Estimated by a model fitted to DFT

Si (space group Fd-3m), palladium diffusing interstitially, diamond-cubic, charge state +1; ML-predicted DFT (r2SCAN); migration barrier 0.25 eV
wurtzite GaN, magnesium–sodium complex (Mg_{Ga}–Na_{Ga}); ML-predicted hybrid DFT (HSE06); Eb for Mg_{Ga} (q = -1) + Na_{Ga} (q = 0) ⇌ (Mg_{Ga}-Na_{Ga}) (q = -1) (> 0 is attractive) 0.25 eV
HfZrO4 (space group Pc), La on Hf's site next to Li on Zr's site, an ordered alloy; surrogate hybrid DFT (HSE06); Eb for neutral defects (> 0 is attractive) 1.44 eV
4H-CSi, fluorine–fluorine complex (F_{C}–F_{C}); ML-estimated hybrid DFT (HSE06); Eb for neutral defects (> 0 is attractive) 2.36 eV
alpha-quartz SiO2 (space group P3221), C on O's site next to interstitial N; estimated hybrid DFT (HSE06) (remark: shallow levels aren't counted); trap level Et − Ev (1-/3-) 6.81 eV
2H-AlN, arsenic–germanium complex (As_{Al}–Ge_{Al}); ML-estimated hybrid DFT (HSE06) (remark: shallow levels aren't counted); trap level Et − Ev (3+/1+) 2.52 eV
2H-MoS2 (space group P63/mmc), vacancy of S next to interstitial Cr; estimated hybrid DFT (HSE06) (remark: shallow levels aren't counted); trap level Et − Ev (1+/0) 0.22 eV
beta-N4Si3, barium–carbon complex (Ba_{Si}–C_{N}); estimated hybrid DFT (HSE06) (remark: shallow levels aren't counted); trap level Et − Ev (1-/2-) 3.64 eV
zinc-blende SiGe (space group F-43m), B on Si's site next to Sc on Si's site, an ordered alloy; ML-hybrid DFT (HSE06); Eb for Fermi level at the conduction band minimum (> 0 is attractive) -0.18 eV
BAs (space group F-43m), vanadium migration by the interstitial mechanism, zinc-blende, charge 0; ML-predicted hybrid DFT (HSE06); migration barrier 2.54 eV
o-HfO2 (space group Pca21), tin–oxygen complex (Sn_{Hf}–O_{i}); ML-hybrid DFT (HSE06); Eb for neutral defects (> 0 is attractive) 0.11 eV
wurtzite OZn (space group P63mc), germanium–tin complex (Ge_{Zn}–Sn_{Zn}); surrogate hybrid DFT (HSE06) (remark: shallow levels aren't counted); trap level Et − Ev (2+/1+) 2.45 eV